These calculated values have been blurred a little, so none is exact

crystal & system & functional & +2/+1 ionization level above the VBM [eV] \\
\hline
wurtzite GaN & manganese atom occupying a gallium site next to interstitial beryllium & approximate HSE06 & 0.95 \\